Estimates, from a fitted model

compound | ML-estimated band gap energy [eV]
CuGdOS 2.9
AgAl0.3In0.7O2 2.4
Nd4Ge3O12 4.9
Sr0.97Ba0.03Cl2 7.5
AlOPZn 2.5
Sn0.2Ge0.19Pb0.8S0.81 1.0
F6H8N2Re 3.3
orthorhombic Cu8SiSe5.7Te0.3 (Pmn2_1) 1.3
I-43d Ge3As4 0.78
CsLiS 3.7
BiGaO6SrTi 3.1
K6Ta0.83V3.17S25 1.6
Ca2P1.9As0.1S6 3.6
Sr0.95Ca0.05N2 1.0
CdKSe3Y 2.6
Yb0.84Gd0.16AsO4 4.1
Cr3Cu2H8C6N6O10 2.6
ZnIn2Se3.6Te0.4 1.8
Se2Tb2Te 1.6
Ga2MnN4Zn 1.6
Cl12La2NaRb5 6.6
Cmce Co8Sb2SO16 2.5
Ti0.9Ge0.1CdO3 3.6
Hg0.94Mn0.06Se 0.80